ML-r²SCAN with HSE06 band edges gives YAu on Ge(110) (remark: this method failed a lab check) an electron barrier height of 0.48 eV.
ML-r²SCAN with HSE06 band edges predicts that AlN (0001) with a Hf₃Si₂ overlayer (remark: this method failed a lab check) has an electron barrier height of 2.11 eV.
ML-r²SCAN with HSE06 band edges gives Si (110) with a LaZn₅ overlayer (remark: this method failed a lab check) an electron barrier height of 0.47 eV.
ML-r²SCAN with HSE06 band edges gives AlP (110) with a ZrRu overlayer (remark: this method failed a lab check) an electron barrier height of 0.53 eV.
ML-r²SCAN with HSE06 band edges predicts that ScPd2Ga on GaN(10-10) (remark: this method failed a lab check) has an electron barrier height of 0.78 eV.
ML-r²SCAN with HSE06 band edges gives 4H-SiC (0001̄) with a Zr₂Si overlayer (remark: this method failed a lab check) an electron barrier height of 1.38 eV.
ML-r²SCAN with HSE06 band edges predicts that c-BN (110) with a Ni₄B₃ overlayer (remark: this method failed a lab check) has an electron barrier height of 2.80 eV.
ML-r²SCAN with HSE06 band edges predicts that α-Ga₂O₃ (0001) with an ErZn₁₂ overlayer (remark: this method failed a lab check; 4f levels left out) has an electron barrier height of 0.51 eV.
ML-r²SCAN with HSE06 band edges predicts that c-BN (110) with an YCu₅ overlayer (remark: this method failed a lab check) has an electron barrier height of 2.56 eV.
ML-r²SCAN with HSE06 band edges predicts that β-Ga₂O₃ (001) with a HfB₂ overlayer (remark: this method failed a lab check) has an electron barrier height of 0.12 eV.
ML-r²SCAN with HSE06 band edges gives Si (111) with a Sc₅Pb₃ overlayer (remark: this method failed a lab check) an electron barrier height of 0.21 eV.
ML-r²SCAN with HSE06 band edges gives Ge (001) with a Pt₃In overlayer (remark: this method failed a lab check) an electron barrier height of 0.67 eV.
ML-r²SCAN with HSE06 band edges gives CdSe (0001) with a BeCu overlayer (remark: this method failed a lab check) an electron barrier height of -0.32 eV.
ML-r²SCAN with HSE06 band edges predicts that 6H-SiC (0001̄) with a TiB₂ overlayer (remark: this method failed a lab check) has an electron barrier height of 0.15 eV.
ML-r²SCAN with HSE06 band edges predicts that Ca5Si3 on Ge(001) (remark: this method failed a lab check) has an electron barrier height of 0.45 eV.
ML-r²SCAN with HSE06 band edges predicts that Zr2Rh on CdZnTe2(001) (remark: this method failed a lab check) has an electron barrier height of 0.62 eV.
ML-r²SCAN with HSE06 band edges predicts that Nb3Ga on 4H-SiC(000-1) (remark: this method failed a lab check) has an electron barrier height of 1.48 eV.
ML-r²SCAN with HSE06 band edges predicts that SiGe (001) with a HfW₂ overlayer (remark: this method failed a lab check) has an electron barrier height of 0.48 eV.
ML-r²SCAN with HSE06 band edges gives AlGaN₂ (0001̄) with a LaZn₄ overlayer (remark: this method failed a lab check) an electron barrier height of 2.21 eV.
ML-r²SCAN with HSE06 band edges predicts that CuGa2 on O-terminated diamond(001) (remark: this method failed a lab check) has an electron barrier height of 3.61 eV.
ML-r²SCAN with HSE06 band edges predicts that HfIr3 on α-Ga2O3(11-20) (remark: this method failed a lab check) has an electron barrier height of 0.71 eV.
ML-r²SCAN with HSE06 band edges gives α-Ga₂O₃ (0001) with a Ti₃Ir overlayer (remark: this method failed a lab check) an electron barrier height of -0.02 eV.
ML-r²SCAN with HSE06 band edges gives H-terminated diamond (110) with a Mo₃Si overlayer (remark: this method failed a lab check) an electron barrier height of 4.91 eV.
ML-r²SCAN with HSE06 band edges predicts that AlGaSb₂ (001) with a Ti₂In₅ overlayer (remark: this method failed a lab check) has an electron barrier height of 0.46 eV.